All results below come from a machine-learned surrogate that estimates what the named method would give; none is a calculation or measurement. Some random noise has been added.

The ML-DFT-r2SCAN result for the dopant segregation energy (positive if the dopant prefers the semiconductor interior to every interface site) of a single platinum interstitial at the junction of NbGe2 (CrSi2 type) and Si(110) (remark: an idealized interface) is -2.4 eV.
With the ML-DFT-r2SCAN functional, the segregation energy (dopant energy at the best interface site minus that inside the semiconductor) for platinum at an interstitial site at the boundary between Ge(100) and a film of Zr (remark: an idealized interface) works out to about -2.8 eV.
Turning to cobalt at an interstitial site at an interface site in the Pt (fcc)/Ge(111) stack (remark: an idealized interface), the ML-DFT-r2SCAN interfacial segregation energy amounts to -2.2 eV.
This section concerns selenium occupying one Si site at the interface between Zr0.9Y0.1O1.95 and Si(100) (remark: an idealized interface; a learned potential made the glass), whose segregation energy (negative when the best interface site is more stable than a site inside the semiconductor) in ML-DFT-r2SCAN is -1.4 eV.
Modelling substitutional tin located at the Si(100)/NiZn boundary (remark: an idealized interface) with ML-DFT-r2SCAN, one finds that the solute segregation energy (energy with the dopant at its preferred interface site less that with it in the semiconductor) is about -0.53 eV.
Using ML-DFT-r2SCAN, we find that the interfacial segregation energy (energy at the preferred interface site, taking the semiconductor interior as zero) for one titanium atom in an interstitial position in the interfacial region of Y5Ge3/Si(100) (remark: an idealized interface) is about -1.3 eV.
We report the ML-DFT-r2SCAN dopant segregation energy (best interface site relative to the semiconductor interior, negative if the interface is preferred) for tin substituting for Si at the SiGe(100) face beneath a layer of Rh (remark: an idealized interface) as -0.2 eV.
Applied to an interface between Hf5Ge3 and Si(111) containing substitutional beryllium (remark: an idealized interface), ML-DFT-r2SCAN gives the solute segregation energy (energy with the dopant at its preferred interface site less that with it in the semiconductor) as -1.7 eV.
If ML-DFT-r2SCAN is used for the aluminum-on-Si substitution at the interface of NbNi3 on Si(111) (remark: an idealized interface), the resulting segregation energy per atom (most stable interface position minus a position inside the semiconductor) is about -1.62 eV.
The ML-DFT-r2SCAN value of the segregation energy (dopant energy at the best interface site minus that inside the semiconductor) for copper at an interstitial site at the junction of CaGe and Si(110) (remark: an idealized interface) is -1.4 eV.
For the HfSi2 (C49)/Ge(100) heterointerface hosting one cobalt atom in an interstitial position (remark: an idealized interface), ML-DFT-r2SCAN gives the segregation energy (dopant energy at the best interface site minus that inside the semiconductor) as -2.9 eV.
Result for antimony substituting for Si located at the Si(110)/IrO2 (rutile type) boundary (remark: an idealized interface), ML-DFT-r2SCAN level, segregation energy (negative when the best interface site is more stable than a site inside the semiconductor): -1.1 eV.
With ML-DFT-r2SCAN, the minimum segregation energy (interface minus semiconductor interior, at the most favourable site) for the germanium-on-Si substitution at an interface site in the CaSi/Si(110) stack (remark: an idealized interface) is -0.2 eV.
